Throughout this document, values are a machine-learned model's estimates of what the named functional would produce, not calculations or measurements. Some random noise has been added.

Note on Ag on Si's site next to interstitial Li in diamond cubic Si (Fd-3m): association energy for neutral pair from neutral constituents (energy released on pairing) with estimated HSE06 is about 1.2 eV.
Our estimated r2SCAN estimate of the dopant segregation energy (best interface site relative to the semiconductor interior, negative if the interface is preferred) for a substitutional Zn atom located at the Si(001)/Hf3Ge2 boundary (remark: an idealized interface) is -1.9 eV.
Here the interfacial dopant segregation energy for C substituting for Si located at the Si(001)/Rh2Ge boundary (remark: an idealized interface) is given by estimated r2SCAN as about -0.40 eV.
For Ba on Al's site next to Na on Al's site in rhombohedral LaAlO3 (R-3c), the estimated HSE06 binding energy of the complex (neutral pair from neutral constituents, positive if bound) is about -0.39 eV.
Next is the Ag_i defect in the interfacial region of EuSi2/Ge(110) (remark: an idealized interface), where estimated r2SCAN puts the segregation energy per atom (most stable interface position minus a position inside the semiconductor) at about -2.3 eV.
In estimated r2SCAN+rVV10, the work of separation associated with Ir(001)/Fe2P-type Pd2Si(0001) with Si at an areal density of 13.8 nm^-2 between film and substrate (remark: this method has passed no lab check, and failed one on pairs that react) is 3.1 J m⁻².
The neutral binding energy (referenced to the two isolated neutral defects, positive if pairing is favoured) for a single Au atom replacing W directly beside Ge at a site normally held by W in single-layer WS2, according to estimated HSE06, is 1.2 eV.
The predicted pair binding energy for neutral defects (isolated defects minus complex) for the Si(Zn)–Hf(i) complex in ZnSe, using estimated HSE06, is 1.80 eV.
Question: For the O vacancy adjacent to vanadium replacing Si in O4SiZr (I41/amd, tetragonal), what is the binding energy (positive if they attract) (between neutral defects) in estimated HSE06? Answer: about 0.4 eV.
The estimated HSE06 number for the pairing energy for neutral pair from neutral constituents (> 0 is attractive) of Bi on Ge's site next to Na on Ge's site in zinc-blende SiGe (F-43m, an ordered alloy) is about 2.3 eV.
The entry for an extra W atom between lattice sites at the Ge(110) face beneath a layer of Zr3Si2 (remark: an idealized interface) records the estimated r2SCAN interface segregation energy (referenced to the dopant inside the semiconductor, negative if the best interface site attracts it) as -2.2 eV.
Checked the estimated HSE06 binding energy (positive if they attract) (between neutral defects) for Fe on N's site next to interstitial Pd in Si2N2O (Cmc21) and got 4.2 eV.
Evaluating the relaxed adhesion energy (work per area to split the interface, minimized over which surface keeps the impurity) for In(101)/Al-terminated 211 MAX-type Ti2AlN(0001) with O at a dose of 1.3e15 cm^-2 between film and substrate (remark: not checked against measurements) with estimated r2SCAN gives 0.16 J m⁻².
